formula  symmetry  method  bulk elastic modulus [GPa]
KZr3Nb6Hg12Pb3  P3m1, no. 156  ML-r²SCAN  66
Y7Th2C3P3F6  Cm, no. 8  ML-r²SCAN  107
MgGa4As4Se  R3m, no. 160  ML-r2SCAN+rVV10  68
NaLaAgHgAs2  P21/m  ML-r²SCAN  51.3
Zr31VC32  Pm-3m, no. 221  ML-r²SCAN  233
TaSi16Tc2Ru13  I-4, no. 82  ML-r²SCAN  248
Ag3Ge2  P-421c  ML-r²SCAN  83
Y2Fe3RuSi4  P4/nmm, no. 129  ML-r²SCAN  133
ScMg2Ag4Zn  Cm, no. 8  ML-r²SCAN  80
Zn2Rh2Pt5  Fmmm, no. 69  ML-r²SCAN  231
Ca2Sn2Te3Se  P1, no. 1  ML-r2SCAN+rVV10  38.6
Zr3Cd3N  Fd-3m, no. 227  ML-r²SCAN  121